About these data: all values are estimated by a machine-learned model of the named method and are neither calculated nor measured. Some random noise has been added.

Based on ML-DFT-HSE06, the binding energy for neutral pair from neutral constituents (isolated defects minus complex) for a pair made of interstitial W and an O-site vacancy in rhombohedral perovskite AlLaO3 is estimated at 2.93 eV.
We report the ML-r2SCAN+rVV10 interfacial work of separation for the Sr(001)/ZrN(110) (rock salt structure) boundary decorated with 12.8 atoms of nitrogen per square nanometre (remark: this method has passed no lab check, and failed one on pairs that react) as 3.1 J/m².
As for a pair made of vanadium at an interstitial site and a substitutional arsenic impurity at the lanthanum site in rhombohedral AlLaO₃ (R3̄c), the binding energy (positive if they attract) (between neutral defects) with ML-DFT-HSE06 comes out at 3.9 eV.
For reference, the ML-DFT-r2SCAN work of separation for a layer of Ru(0001) on a substrate of Si3N4(10-10) (β-silicon nitride structure) with fluorine at 12.5 atoms per nm² sandwiched between them (remark: not checked against measurements) is 1.56 J/m².
The ML-DFT-HSE06 data give the pair binding energy for neutral pair from neutral constituents (isolated defects minus complex) for a silver–carbon defect pair (Ag_i–C_i) in zinc-blende GeSi (an ordered alloy) as 1.2 eV.
Result for the Sn_Si substitutional defect at the plane of contact between NbB and Si(100) (remark: an idealized interface), ML-DFT-r2SCAN level, interface segregation energy: 0.1 eV.
With the ML-DFT-HSE06 functional, the binding energy (neutral defects, energy released on pairing) for a complex of an interstitial Mn atom and an interstitial Ni atom (Mn_i–Ni_i) in diamond cubic Si works out to about 1.11 eV.
ML-DFT-r2SCAN puts the minimum segregation energy (interface minus semiconductor interior, at the most favourable site) for a single carbon interstitial in the interfacial region of NiP3/Si(110) (remark: an idealized interface) at -1.6 eV.
According to ML-DFT-HSE06, the binding energy (positive if they attract) (between neutral defects) for the B–Bi complex (Bᵢ–Bi_{Ge}) in diamond-cubic Ge (Fd3̄m) equals 0.5 eV.
Note on O on Se's site next to Te on Se's site in 2H-WSe2 (P63/mmc): binding energy Eb (neutral defects, positive if bound) with ML-DFT-HSE06 is about 0.38 eV.
Applied to the C–Zn complex (C(O)–Zn(Sr)) in tetragonal strontium titanate, ML-DFT-HSE06 gives the binding energy (neutral defects, positive if bound) as 0.5 eV.
The ML-r2SCAN+rVV10 relaxed film-substrate work of separation for the CuAu(101)/Ru-ended RuSi(111) (caesium chloride structure) boundary decorated with 3.9 atoms/nm² of carbon (remark: this method has passed no lab check, and failed one on pairs that react) is 2.3 J/m².
What does ML-DFT-r2SCAN give for the work of adhesion (energy per area to part the interface into relaxed surfaces, leaving the impurity where the energy is lower) of Ti-ended Ti5Si3(0001) (Mn5Si3 structure) coated with Ag(001), with 6.3e14 atoms/cm² of aluminum at the boundary (remark: not checked against measurements)? about 2.01 J/m².
The relaxed interfacial work of separation that ML-r2SCAN+rVV10 assigns to Mo2C(110) (ζ-Fe2N structure) coated with Tl(0001), with 2.5e14 chlorine atoms per square centimetre at the boundary (remark: this method has passed no lab check, and failed one on pairs that react) is about 1.11 J/m².
The ML-DFT-r2SCAN value of the interface segregation energy (lowest-energy interface site minus semiconductor bulk site) for a single hydrogen interstitial at the boundary between Si(111) and a film of Cu (remark: an idealized interface) is -0.6 eV.
For an indium–magnesium defect pair (In_Ge–Mg_Si) in zinc blende SiGe (alloy in an ordered configuration), we find the ML-DFT-HSE06 binding energy Eb (neutral pair from neutral constituents, positive means attraction) to be 0.1 eV.
If you need the minimum segregation energy (interface minus semiconductor interior, at the most favourable site) for the Be/SiGe(100) interface with hafnium at an interstitial site (remark: an idealized interface), ML-DFT-r2SCAN gives -2.6 eV.
